{"formula": "ordered TiSn0.75Si0.25", "sg": "#11", "case": "(001) surface plane", "xc": "ML-DFT (r2SCAN)", "surface energy [J/m2]": 0.94}
{"formula": "B2UO6", "sg": "#136", "xc": "ML-r2SCAN, quasi-harmonic to first order", "mean linear thermal expansion at 300 K by r2SCAN [10⁻⁶/K]": 4.0}
{"formula": "β-In0.25Ga1.75O3/β-AlIn0.5Ga0.5O3 heterojunction grown on β-Al0.75Ga1.25O3(001)", "xc": "an ML model of a dielectric-dependent hybrid with spin–orbit coupling", "remark": "this method failed a lab check", "hole barrier from the first layer into the second [eV]": -0.05}
{"formula": "Ba2SmTaO6", "sg": "P21/c", "xc": "ML-DFT (r2SCAN)", "bulk modulus [GPa]": 142}
{"formula": "2L-BiAsS3", "xc": "ML-r2SCAN+rVV10", "remark": "this method failed a lab check", "work of separation [J/m²]": 0.277}
{"formula": "LaPd3 on a ZnO(10-10) substrate", "xc": "ML-DFT (r2SCAN)", "interface energy [J/m²]": -0.77}
{"formula": "MgZrSnO4", "sg": "#139", "xc": "ML-DFT (r2SCAN)", "static dielectric constant": 42.2}
{"formula": "amorphous hafnium strontium magnesium aluminum oxide (Hf0.49Sr0.33Mg0.09Al0.09O1.535)", "xc": "ML-r2SCAN with HSE06's shift", "remark": "a learned potential made the glass; this method failed a lab check", "predicted Tauc gap [eV]": 5.47}